Crystal, Space group, Theory, ρ(300 K) [uOhm cm]
BaNa2B3C2, "I-43m, #217", ML-r2SCAN meta-GGA, 28
CoNi2Pt5, "I4/mmm, #139", ML-DFT (PBEsol), 8
Co4Ni3, "R3, #146", ML-r2SCAN meta-GGA, 3.2
Mo3N2, P-3m1, ML-r2SCAN meta-GGA, 26
La4Al7Zn4PdAu4, "P1, #1", ML-r2SCAN meta-GGA, 34
B4InS3, "P63/mmc, #194", ML-r2SCAN meta-GGA, 29
ZrSi2-type hafnium digermanide, -, ML-r2SCAN meta-GGA, 26
Ta12Bi3NO4, "Pba2, #32", ML-r2SCAN meta-GGA, 83
Sc7Zn3Sb7Ru7W4, "P-62m, #189", ML-r2SCAN meta-GGA, 105
Mo4Cr5, "Fd-3m, #227", ML-DFT (PBEsol), 60
FeCoAlSi, "Pmmm, #47", ML-r2SCAN meta-GGA, 7
MnZnGa, Cmcm, ML-DFT (PBEsol), 35
LaNi2Si, "Pmmn, #59", ML-r2SCAN meta-GGA, 28
Ti4MgCN4, I4/mmm, ML-r2SCAN meta-GGA, 26
BaThSiPtCN, "R-3m, #166", ML-r2SCAN meta-GGA, 42
Sr3Mg7Pd4, "Immm, #71", ML-r2SCAN meta-GGA, 19
RhCoP2, "P63/mmc, #194", ML-r2SCAN meta-GGA, 26
ScMg2Zn, "Fm-3m, #225", ML-r2SCAN meta-GGA, 13
HfTaC2, "I41/amd, #141", ML-r2SCAN meta-GGA, 18
ordered Hf0.5Ti0.5, "Pm-3m, #221", ML-r2SCAN meta-GGA, 54
Cr3AlC2, "P63/mmc, #194", ML-r2SCAN meta-GGA, 46
LiRu7N, "Amm2, #38", ML-r2SCAN meta-GGA, 15
Sr3Mg7Ca4, "C2/m, #12", ML-r2SCAN meta-GGA, 26
Mg9Sn4P2Pt4O, "Pm, #6", ML-DFT (PBEsol), 29
tantalum diboride, "P6/mmm, #191", ML-PBEsol + spin-orbit coupling, 10
Ni3Mn, "Fm-3m, #225", ML-DFT (PBEsol), 4.2
MoPt3, Pm-3m, ML-DFT (PBEsol), 23
ScZn6Sb2Rh3, R-3m, ML-PBEsol + spin-orbit coupling, 49
Dy3ThSc2Ir3Pt6Rh9, "P-3m1, #164", ML-r2SCAN meta-GGA, 28
MgSn, "Cmcm, #63", ML-DFT (PBEsol), 19
La5Ir2, "C2/c, #15", ML-r2SCAN meta-GGA, 268
CrGa4Ge, "I4/mcm, #140", ML-r2SCAN meta-GGA, 81